Machine-learning estimates for known or invented materials (not first-principles results):

ordered Cd<sub>0.75</sub>Zn<sub>0.25</sub>S (P-43m), missing sulfur atom, in the growth that favours it most | ML-r²SCAN with HSE06 band edges (remark: further charges may be stable) | formation energy with Fermi level at valence band top (charge +1): 0.50 eV
ordered W<sub>0.875</sub>Mo<sub>0.125</sub>Se<sub>2</sub> (P-6m2), iron dopant on a tungsten site, in the growth that favours it most | ML-r²SCAN+rVV10 with HSE06 band edges (remark: further charges may be stable) | formation energy with Fermi level at valence band top (charge +1): 1.41 eV